Rough figures, taken from calculations and perturbed at random.

Entry for In on Si's site next to Se on Si's site in diamond cubic Si (Fd-3m): approximate HSE06 Eb for neutral pair from neutral constituents (energy released on pairing) = 1.9 eV.
What does approximate HSE06 give for the change in band lineup (In0.5Al0.5P minus In0.5Ga0.5P) of Sc in place of Al, Ga or In at the interface of In0.5Al0.5P on In0.5Ga0.5P(001) (1.55×10¹⁴ per cm²)? about 0.00 eV.
For Sb at the Sn position neighboring Al at the Sn position in tetragonal rutile stannic oxide, the Eb for Al_Sn⁰ + Sb_Sn⁺ → (Al_Sn-Sb_Sn)⁺ (energy released on pairing) at the approximate PBE0 level of theory is about 0.0 eV.
As for double-layer PtSe2 (remark: this method failed a lab check: work of separation), the work of separation with approximate r2SCAN+rVV10 comes out at 0.5 J/m2.
If you need the vacancy formation energy E_f for In migration by the vacancy mechanism in Al (Fm-3m, fcc, on Al's site, paired with a vacancy of Al), approximate r2SCAN gives 0.84 eV.
With approximate PBE0, the Eb for Ca_Hf²⁻ + N_O³⁺ → (Ca_Hf-N_O)⁺ (energy released on pairing) for Ca on Hf's site next to N on O's site in monoclinic HfO2 (P21/c) (remark: the host may rearrange around N_O(+3)) is 2.4 eV.
Using approximate r2SCAN+rVV10 with HSE06 band edges, we find that the barrier height for holes going from the film to the substrate for α-AlAsO4(01-12) covered by trigonal SiO2(01-11) is 0.78 eV.
The approximate r2SCAN number for the 3D migration energy barrier Em of migration of the Mg interstitial in garnet Y3Al5O12 (Ia-3d, cubic, 2+ charge state) is 1.10 eV.
According to approximate HSE06, the partition energy ΔE (in Si − in Si0.75Ge0.25) for the Si/Si0.75Ge0.25(001) heterostructure with In replacing an interfacial Ge or Si atom (areal density 1.66 × 10¹⁴ cm⁻²) (remark: the alloy is an ordered stand-in) equals 0.29 eV.
Property: barrier height for electrons going from the substrate to the film; system: cubic CdSe(100) covered by cubic ScN(100); approximate r2SCAN+rVV10 with HSE06 band edges value: 0.9 eV.
The value we adopt for the approximate r2SCAN ΔE_seg (GaSb bulk → interface) of N substituting for Sb at the InAs/GaSb(001) heterointerface (areal density 1.33 × 10¹⁴ cm⁻²) is -0.3 eV.
The predicted energy of the highest-lying transition state in which the impurity atom moves for Si-vacancy-assisted migration of Si-site Ga in Si (silicon) (1- charge state, unpaired electrons: 2), using approximate HSE06, is about 0.40 eV.
The Eb for neutral pair from neutral constituents (energy released on pairing) for a N vacancy neighboring O at the N position in AlN (aluminum nitride), according to approximate HSE06, is 1.47 eV.
The barrier height for electrons going from the bottom layer to the top layer that approximate r2SCAN+rVV10 with HSE06 band edges assigns to a PtSeTe/PdSe2 heterobilayer is -0.01 eV.
